Surrogate-model predictions

Task: estimate the surrogate r2SCAN+rVV10 result for P63/mmc Tm(10-10) on Pnma Ni2Ge(100).
Answer: work of separation 3.58 J/m²

Task: estimate the surrogate r2SCAN+rVV10 result for a film of Pm3̄m LuMg(110) on I4/mcm Nb₅Si₃(100).
Answer: work of separation 2.9 J/m²

Task: estimate the surrogate r2SCAN+rVV10 result for Fd-3m PrPt2(111) on Fm-3m CaF2(110) (remark: this method failed a lab check: work of separation).
Answer: work of separation 0.99 J/m²

Task: estimate the surrogate r2SCAN+rVV10 result for a film of Cmc2₁ Rb₂S₃(010) on P4/nmm TmOI(001).
Answer: work of separation 0.31 J/m²

Q: What does surrogate r2SCAN+rVV10 give for the FeSi-type RhSi(110)/Bi(0001) interface (remark: this method has passed no lab check, and failed one on pairs that react)?
A: The work of separation is 0.91 J/m².

Task: estimate the surrogate r2SCAN+rVV10 result for a film of I4/mcm Mo₅Si₃(110) on R3̄m RbLuO₂(101̄4) (remark: this method failed a lab check: work of separation).
Answer: work of separation 1.04 J/m²

Task: estimate the surrogate r2SCAN+rVV10 result for a film of P4₂/mnm MgF₂(110) on Pnnm PtO₂(100).
Answer: work of separation 0.67 J/m²

Task: estimate the surrogate r2SCAN+rVV10 result for P213 RuSi(110) on Pnma GdScO3(001).
Answer: work of separation 1.97 J/m²

Q: What does surrogate r2SCAN+rVV10 give for the GeO₂(101) (rutile type)/CoAl(110) interface (remark: this method failed a lab check: a work of adhesion's change between two substrates)?
A: The work of separation is 2.29 J/m².

Q: What does surrogate r2SCAN+rVV10 give for a film of Pnma TiSi(110) on I4̄3m Pd₁₆S₇(110)?
A: The work of separation is 3.43 J/m².

Q: What does surrogate r2SCAN+rVV10 give for Pm-3m VRh3(111) on P63/mmc MoTe2(0001) (remark: this method failed a lab check: work of separation)?
A: The work of separation is 1.66 J/m².

Task: estimate the surrogate r2SCAN+rVV10 result for a film of Pm3̄m FeRh(110) on F4̄3m InAs(110) (remark: this method failed a lab check: work of separation).
Answer: work of separation 2.01 J/m²

Task: estimate the surrogate r2SCAN+rVV10 result for P42/mnm CrO2(110) on Pm-3m TmTl(111).
Answer: work of separation 3.45 J/m²

Q: What does surrogate r2SCAN+rVV10 give for a film of Im3̄m K(110) on R3̄m Bi₂Se₃(0001) (remark: this method failed a lab check: work of separation)?
A: The work of separation is 0.88 J/m².

Q: What does surrogate r2SCAN+rVV10 give for a film of Pm3̄n Mo₃Si(110) on Cmcm AgCuS(010) (remark: this method failed a lab check: work of separation)?
A: The work of separation is 3.16 J/m².

Task: estimate the surrogate r2SCAN+rVV10 result for P63/mmc TiSe(10-10) on P2/c ZnWO4(111) (remark: this method failed a lab check: work of separation).
Answer: work of separation 0.76 J/m²

Q: What does surrogate r2SCAN+rVV10 give for a film of Pnnm CuSe₂(010) on P6₃/mmc WB₂(0001)?
A: The work of separation is 4.05 J/m².

Q: What does surrogate r2SCAN+rVV10 give for Pm-3m LaZn(110) on P4/mmm CuAu(001)?
A: The work of separation is 2.88 J/m².

Q: What does surrogate r2SCAN+rVV10 give for a film of Cmce Ga(001) on Pnma CuSbS₂(001) (remark: this method failed a lab check: work of separation)?
A: The work of separation is 0.57 J/m².

Q: What does surrogate r2SCAN+rVV10 give for a film of I4₁/amd YSi₂(103) on Fm3̄m ZrN(100)?
A: The work of separation is 1.8 J/m².

Q: What does surrogate r2SCAN+rVV10 give for a film of Fm3̄m MgS(100) on P4/mmm K₂PtCl₄(001)?
A: The work of separation is 0.13 J/m².

Task: estimate the surrogate r2SCAN+rVV10 result for a film of P4₂/mnm ZnF₂(100) on Fm3̄m KBr(100).
Answer: work of separation 0.44 J/m²

Task: estimate the surrogate r2SCAN+rVV10 result for a film of Pnma CaZrO₃(001) on Pnma PrScO₃(100).
Answer: work of separation 2.76 J/m²

Q: What does surrogate r2SCAN+rVV10 give for a film of Pmmn RuB₂(110) on Im3̄m Ta(110)?
A: The work of separation is 5.44 J/m².

Task: estimate the surrogate r2SCAN+rVV10 result for a film of I4₁/amd TbVO₄(110) on Pmn2₁ Cu₃AsS₄(110).
Answer: work of separation 0.45 J/m²

Q: What does surrogate r2SCAN+rVV10 give for a film of Immm Ti₃B₄(001) on I4₁/amd ScVO₄(100) (remark: this method failed a lab check: work of separation)?
A: The work of separation is 2.25 J/m².

Q: What does surrogate r2SCAN+rVV10 give for P63/mmc WB2(0001) on Pm-3m NdHg(111)?
A: The work of separation is 3.32 J/m².

Q: What does surrogate r2SCAN+rVV10 give for a film of R3̄ BiI₃(0001) on R3̄m Bi₂Se₃(0001)?
A: The work of separation is 0.25 J/m².

Task: estimate the surrogate r2SCAN+rVV10 result for a film of I4̄2d CuAlTe₂(110) on Fm3̄m Mg₂Sn(110).
Answer: work of separation 0.6 J/m²

Task: estimate the surrogate r2SCAN+rVV10 result for a film of R3̄c Zr₃O(101̄1) on Fm3̄m Ca(100).
Answer: work of separation 1.62 J/m²

Task: estimate the surrogate r2SCAN+rVV10 result for a film of I4/mmm HfH₂(101) on P6̄m2 ZrTe(101̄0).
Answer: work of separation 0.98 J/m²

Task: estimate the surrogate r2SCAN+rVV10 result for a film of Pnma NiSi(011) on P3̄m1 La₂O₂S(011̄1) (remark: this method failed a lab check: work of separation).
Answer: work of separation 1.49 J/m²